Estimated by a model fitted to DFT

{"compound": "Al(111) on LaAlO3(10−14) (rhombohedral perovskite structure)", "method": "ML-estimated r2SCAN+rVV10", "remark": "this method failed a lab check: a work of adhesion's change between two substrates", "interfacial work of separation [J/m2]": 1.25}
{"compound": "cubic Sr3SnO(100) covered by fcc Pb(111)", "method": "ML-estimated r2SCAN+rVV10", "interfacial work of separation [J/m2]": 1.16}
{"compound": "P-6m2 TaN(11-20) on Im-3m Mo(100)", "method": "ML-estimated r2SCAN+rVV10", "interfacial work of separation [J/m2]": 4.38}
{"compound": "cubic FeNi3(110) covered by orthorhombic Cu2SnTe3(010)", "method": "ML-estimated r2SCAN+rVV10", "interfacial work of separation [J/m2]": 2.34}
{"compound": "F-43m CdTe(110) on R-3 CaSnO3(10-14)", "method": "ML-estimated r2SCAN+rVV10", "interfacial work of separation [J/m2]": 0.63}
{"compound": "hexagonal TaSi2(0001) covered by cubic ScPt(110)", "method": "ML-estimated r2SCAN+rVV10", "interfacial work of separation [J/m2]": 3.24}
{"compound": "trigonal ThCu2P2(0001) covered by fcc Au(111)", "method": "ML-estimated r2SCAN+rVV10", "remark": "this method failed a lab check: work of separation", "interfacial work of separation [J/m2]": 1.6}
{"compound": "L10 MnPt(101) covered by hexagonal TaSi2(0001)", "method": "ML-estimated r2SCAN+rVV10", "interfacial work of separation [J/m2]": 3.84}
{"compound": "trigonal InSiTe3(0001) covered by cubic Mo3Si(111)", "method": "ML-estimated r2SCAN+rVV10", "remark": "this method failed a lab check: work of separation", "interfacial work of separation [J/m2]": 2.57}
{"compound": "Pm-3m TmTl(110) on P42/n Zr3Si(100)", "method": "ML-estimated r2SCAN+rVV10", "interfacial work of separation [J/m2]": 2.55}
{"compound": "zircon-type ZrSiO4(110) covered by tetragonal Sr2Nb5O9(001)", "method": "ML-estimated r2SCAN+rVV10", "remark": "this method failed a lab check: work of separation", "interfacial work of separation [J/m2]": 1.2}
{"compound": "α-MoB(001) covered by cubic TaN(100)", "method": "ML-estimated r2SCAN+rVV10", "interfacial work of separation [J/m2]": 4.55}